Machine-learning estimates, not calculations

With estimated r²SCAN+rVV10, we obtain for cubic LaTe (100) deposited on cubic ScAl3 (100) an interface separation energy of 1.26 J m-2.

With estimated r²SCAN+rVV10, we obtain for hexagonal LaZn5 (10-10) deposited on orthorhombic Pb3O4 (100) (remark: this method failed a lab check: work of separation) an interface separation energy of 3.43 J m-2.